Estimates, from a fitted model

For each compound: ML-estimated lattice constant a [Å]; ML-estimated Hill shear modulus [GPa]
Co4CrY (P6/mmm): 5.683 57
BrEuO4Y2 (P4/mmm): 4.043 42
Al4CoGe2Yb2 (I4/mmm): 4.210 51
Rb2NaV0.6Te0.4F6 (Fm-3m): 9.52 18
PtSe0.87Ge2.13 (Im-3): 7.39 39
NiFe1.74Al0.26O4 (Fd-3m): 8.41 69
Ge2OYb6 (P-3m1): 5.492 34
SnFeNi1.7Rh0.3 (Fm-3m): 6.73 47